{"compound": "Sb(01-12) contact to ML α-In2Se3 (tetrahedral In down)", "method": "ML-r²SCAN+rVV10", "unrelaxed work of separation [J/m²]": 0.28}
{"compound": "hexagonal MnSb(10-10) contact to orthorhombic BaZnF4(010)", "method": "ML-r²SCAN+rVV10 with HSE06 band edges", "remark": "this method failed a lab check", "electron barrier [eV]": 2.23}
{"compound": "melt-quenched amorphous GeSeS (atomic ratio Ge:Se:S = 66:4:30)", "method": "an ML model of a learned potential", "density [g/cm³]": 4.13}
{"compound": "Mg2VF6 (magnesium vanadium fluoride)", "space_group": "P42/mnm, #136", "system": "(100) facet, from the bulk band edges", "method": "ML-r²SCAN+U", "ionization potential [eV]": 5.47}
{"compound": "InP0.75As0.25/GaSb0.6875As0.3125 heterojunction grown on InP(001)", "method": "ML-HSE06 with spin–orbit coupling", "remark": "this method failed a lab check", "hole barrier from the first layer into the second [eV]": -0.84}
{"compound": "HfTeSe4", "space_group": "P2/m, #10", "method": "ML-r²SCAN+rVV10", "hole mass [m_e]": 0.317}
{"compound": "ReC2O6", "space_group": "Imma, #74", "method": "ML-r²SCAN+rVV10", "formation energy [eV per atom]": -1.37}
{"compound": "Mg3SbP", "space_group": "R3m, #160", "method": "ML-DFT-HSE06", "estimated band gap [eV]": 1.30}
{"compound": "La2HgO4 (lanthanum mercury oxide)", "space_group": "P213, #198", "method": "ML-DFT-HSE06", "estimated band gap [eV]": 3.70}
{"compound": "Na2LiPaTe4", "space_group": "P2/m", "method": "ML-r²SCAN+rVV10", "mean electron effective mass [electron masses]": 9.3}
{"compound": "Th3O4 (thorium oxide)", "space_group": "Immm, #71", "system": "(100) facet", "method": "ML-DFT-r2SCAN", "work function [eV]": 2.61}
{"compound": "Sr2Y3Ge2O2", "space_group": "I4/mmm, #139", "method": "ML-DFT-r2SCAN", "shear modulus [GPa]": 47.4}
{"compound": "Mg2Pt3Sn2 intermetallic", "space_group": "R3m, #160", "system": "Mg_Pt + Pt_Mg antisite pair, charge: 0", "method": "ML-DFT-r2SCAN", "energy to exchange two nearby atoms [eV]": 1.44}
{"compound": "La4Y6Si20Ir2Pt3Se5", "space_group": "P3m1, #156", "method": "ML-DFT-r2SCAN", "formation energy [eV per atom]": -1.03}
{"compound": "Ge0.28125Si0.71875/Ge0.5Si0.5 heterojunction grown on Si(001)", "method": "ML-HSE06 with spin–orbit coupling", "remark": "this method failed a lab check", "electron barrier from the first layer into the second [eV]": 0.09}
{"compound": "GeBi2Te4 (2L)", "method": "ML-r²SCAN+rVV10", "remark": "this method failed a lab check", "work of separation [J/m²]": 0.314}
{"compound": "stack with Sr oxide between amorphous SiO2 and amorphous HfO2 at a coverage of 3.6×10¹⁴ cations/cm²", "method": "ML-DFT-r2SCAN", "remark": "a learned potential made the glass; this method failed a lab check; the HfO2 is largely crystalline", "threshold shift [V]": -1.148}
{"compound": "Cs4CdSb2 (cesium cadmium antimonide)", "space_group": "R-3m, #166", "system": "Cs_Sb center", "method": "ML-r²SCAN with HSE06 band edges", "remark": "further charges may be stable", "transition level above valence band (0/-1) [eV]": 1.28}
{"compound": "Na3InO3", "space_group": "Pnma", "method": "ML-DFT-r2SCAN", "hole mass [m_e]": 7.1}
{"compound": "HfN on GaAs(110)", "method": "ML-DFT-r2SCAN", "interface energy [J/m²]": 1.32}
{"compound": "AgSc5Se8 (silver scandium selenide)", "space_group": "F-43m, #216", "method": "ML-DFT-r2SCAN", "static dielectric constant": 15.1}
{"compound": "amorphous N89Al11 oxide", "method": "ML-r²SCAN+rVV10", "remark": "a learned potential made the glass", "density [g/cm³]": 3.23}
{"compound": "Al3Sc(111) on a β-YF3-structured YF3(010) substrate", "method": "ML-r²SCAN+rVV10 with HSE06 band edges", "electron barrier [eV]": 3.18}
{"compound": "Ca3Mg3TlCrN7", "space_group": "R3m, #160", "system": "Ca_Tl center", "method": "ML-r²SCAN with HSE06 band edges", "remark": "further charges may be stable", "transition level above valence band (+1/0) [eV]": 0.35}
{"compound": "Cs3LiCa2Sn4Te8", "space_group": "C2/m, #12", "method": "ML-r²SCAN and r²SCAN+rVV10", "static dielectric constant": 44.2}
{"compound": "Cs5Zr2AlTe8 (cesium zirconium aluminum telluride)", "space_group": "C2/c, #15", "system": "(010) facet", "method": "ML-r²SCAN+rVV10", "ionization potential [eV]": 3.89}
{"compound": "SrZnRhSn2 intermetallic", "space_group": "P4/nmm, #129", "system": "V_Zn^0 center, Zn-rich chemical potentials", "method": "ML-DFT-r2SCAN", "formation energy [eV]": 0.80}
{"compound": "CsCl-type DyMg", "system": "(110) facet", "method": "ML-DFT-r2SCAN", "work function [eV]": 3.67}
{"compound": "Pt(001) on an orthorhombic perovskite-structured YAlO3(010) substrate", "method": "ML-r²SCAN+rVV10 with HSE06 band edges", "electron barrier [eV]": 4.59}
{"compound": "W2Be intermetallic", "space_group": "Cmcm, #63", "system": "(111) facet", "method": "an ML model of the study of adsorption in HSE06+D4 (starting from r²SCAN's structures)", "adsorption energy of H by HSE06+D4 [eV]": -1.19}
{"compound": "NaTaO3/La0.5Y0.5GaO3 on PrScO3(001)", "method": "an ML model of a dielectric-dependent hybrid with spin–orbit coupling", "remark": "this method failed a lab check", "electron barrier from the first layer into the second [eV]": 1.50}
{"compound": "Mn6Ni5Mo4O20 (manganese nickel molybdenum oxide)", "space_group": "R-3c, #167", "method": "ML-r²SCAN+U", "formation energy [eV per atom]": -1.79}